Learned estimates of DFT results for real and hypothetical materials (not calculations):

ML-r²SCAN with spin–orbit coupling run on ZnSnF₆ (C2/m, no. 12) finished: SOC-corrected r2SCAN band gap = 4.55 eV
ML-r²SCAN with spin–orbit coupling run on Si₁₁H₂₄As₂O₄ (P1, no. 1) finished: SOC-corrected r2SCAN band gap = 4.06 eV
ML-r²SCAN with spin–orbit coupling run on AuVO3 (Imma) finished: SOC-corrected r2SCAN band gap = 0.71 eV
ML-r²SCAN with spin–orbit coupling run on C₂₂H₂₈N₂O₆ (P1̄, no. 2) finished: SOC-corrected r2SCAN band gap = 2.96 eV
ML-r²SCAN with spin–orbit coupling run on CaH₂At₂ (C2/m, no. 12) finished: SOC-corrected r2SCAN band gap = 3.17 eV
ML-r²SCAN with spin–orbit coupling run on SrAl₂GeO₆ (C2/c, no. 15) finished: SOC-corrected r2SCAN band gap = 4.25 eV
ML-r²SCAN with spin–orbit coupling run on YPSe4 (P21/c) finished: SOC-corrected r2SCAN band gap = 1.58 eV
ML-r²SCAN with spin–orbit coupling run on RbGa₂Sb₃As₂Se₁₁ (Pmm2, no. 25) finished: SOC-corrected r2SCAN band gap = 1.32 eV
ML-r²SCAN with spin–orbit coupling run on Ca10AlTi8NbSi10O50 (P-1) finished: SOC-corrected r2SCAN band gap = 3.35 eV
ML-r²SCAN with spin–orbit coupling run on CsSb(SO₄)₂ (C2/c, no. 15) finished: SOC-corrected r2SCAN band gap = 4.52 eV
ML-r²SCAN with spin–orbit coupling run on CaPtSeO₆ (P312, no. 149) finished: SOC-corrected r2SCAN band gap = 2.47 eV
ML-r²SCAN with spin–orbit coupling run on RbPbF₃ (Amm2, no. 38) finished: SOC-corrected r2SCAN band gap = 3.34 eV